Read every value below as a machine-learned estimate of what the stated method would give, not as a calculation or measurement. Some random noise has been added.

The surrogate r2SCAN dopant segregation energy (best interface site relative to the semiconductor interior, negative if the interface is preferred) for the C-on-Si substitution at the interface of SiGe(001) with an overlayer of Cr (remark: an idealized interface) is -1.8 eV.
The surrogate r2SCAN data give the segregation energy (negative when the best interface site is more stable than a site inside the semiconductor) for a single Sb atom replacing Si at the junction of ScAg and SiGe(001) (remark: an idealized interface) as about -1.3 eV.
For Te substituting for Si where amorphous Sc0.6La0.4O1.5 meets Si(001) (remark: an idealized interface; a learned potential made the glass), the interface segregation energy at the surrogate r2SCAN level of theory is -0.6 eV.
Within surrogate r2SCAN, the segregation energy (final minus initial energy as the dopant leaves the semiconductor interior for the best interface site) for an extra Nb atom between lattice sites at the interface that Si(111) forms with PdCu3 (remark: an idealized interface) comes to -1.69 eV.
